A machine-learned model estimated all of the following values to approximate the stated functional; they are not calculations or measurements. Some random noise has been added.

Next is the 1NN complex of a substitutional H atom with one Ba atom in place of a host Si atom in silicon, where surrogate HSE06 puts the binding energy (neutral pair relative to its separate neutral parts, positive if bound) at 2.90 eV.
The surrogate r2SCAN prediction for the relaxed work of separation (cost per unit area of detaching the film, with the impurity on the more favourable face) of W-ended WC(0001) (tungsten carbide structure) coated with Bi(0001), with 6.8 atoms/nm² of Cl at the boundary (remark: not checked against measurements) is 0.0 J/m².
This section concerns the Fe_i defect in the interfacial region of Al (fcc)/SiGe(110) (remark: an idealized interface), whose best-site segregation energy (interface minus semiconductor interior) in surrogate r2SCAN is -2.3 eV.
Surrogate HSE06 puts the defect-defect binding energy for Pt on the Si sublattice paired with a single O interstitial at nearest-neighbour distance in ZrSiO4 (I41/amd) (remark: all defects neutral) at 1.0 eV.
What does surrogate HSE06 give for the total complex binding energy (summed formation energies of the neutral constituents minus that of the neutral cluster) of a cluster of one Ga and three Sb substituted next to a vacancy in Ge? about 5.06 eV.
If surrogate HSE06 is used for the nearest-neighbour pair of one B atom in an interstitial position and a single Cu atom replacing Ge in Ge (Fd-3m), the resulting neutral-pair binding energy is 2.8 eV.
Modelling Br at a site normally held by P paired with Pd at an interstitial site at nearest-neighbour distance in zinc-blende GaP with surrogate HSE06, one finds that the pair dissociation energy (energy needed to split the neutral pair into isolated neutral defects) is 0.7 eV.
Checked the surrogate HSE06 binding energy (neutral pair relative to its separate neutral parts, positive if bound) for Y on the Si sublattice and the Zr interstitial in adjacent positions in the silicon lattice and got 2.5 eV.
For reference, the surrogate HSE06 pair binding energy (energy of the isolated neutral defects minus that of the neutral pair) for a vacancy on the Zn sublattice and the N interstitial in adjacent positions in the ZnSe (F-43m) lattice is 1.5 eV.
The pairwise binding energy obtained with surrogate HSE06 for a complex of an interstitial N atom and the H-on-Se substitution at nearest-neighbour separation in WSe2 (P63/mmc) (remark: all defects neutral) is 3.9 eV.
The table lists the surrogate r2SCAN separation energy per unit area (after relaxation, impurity kept on the side that minimizes the energy) for an overlayer of NiAl(110) on B-ended YB2(0001) (aluminium diboride structure) with C impurities at 4.3e14 cm⁻² at the buried interface (remark: not checked against measurements) as 2.68 J/m².
Surrogate HSE06 predicts the neutral complex binding energy for the Cl_O substitutional defect in the first coordination shell of substitutional Nb on the Ge site in quartz-type GeO2 to be 1.0 eV.
